ML estimates (not first-principles results)

When La4Co [Ibam] is calculated with ML-r²SCAN, the plasma frequency ωp is 2.44 eV.

We ran ML-r²SCAN on Zr2Ti2GaSb [P3m1] and found that its plasma frequency ωp is 1.98 eV.

We ran ML-r²SCAN on IrRh2AuAl4 [R-3m] and found that its plasma frequency ωp is 5.23 eV.

When MgTaMn2ZnSn2 [P4mm] is calculated with ML-r²SCAN, the plasma frequency ωp is 2.99 eV.

We ran ML-r2SCAN+rVV10 on Y6InS4 [Cmcm] and found that its plasma frequency ωp is 2.37 eV.

When BaSm3In2Cu3Ir [Amm2] is calculated with ML-r²SCAN, the plasma frequency ωp is 2.82 eV.

We ran ML-r²SCAN on Bi5CaPt4 [P4/mmm] and found that its plasma frequency ωp is 4.87 eV.

We ran ML-r²SCAN on CaCoRuC2 [I-4m2] and found that its plasma frequency ωp is 3.75 eV.

We ran ML-r²SCAN on Th3Cu11 [Immm] and found that its plasma frequency ωp is 3.32 eV.

When Nb2NSe2 [R-3m] is calculated with ML-r2SCAN+rVV10, the plasma frequency ωp is 3.68 eV.

We ran ML-r2SCAN, from the Fermi surface on Ba10Zn10Cu2Ag3 [Amm2] and found that its mean plasma frequency is 2.35 eV.

When Ca2SbPd4As3 [P-4m2] is calculated with ML-r²SCAN, the plasma frequency ωp is 4.04 eV.

When YTiNi4Ga2 [P-6m2] is calculated with ML-r²SCAN, the plasma frequency ωp is 4.18 eV.

When Y3La3Ni2Zn [P-62m] is calculated with ML-r²SCAN, the plasma frequency ωp is 2.38 eV.

When YOs2B2 [I-43d] is calculated with ML-r²SCAN, the plasma frequency ωp is 2.39 eV.

We ran ML-r²SCAN on BaRhZn2 [Cmcm] and found that its plasma frequency ωp is 3.80 eV.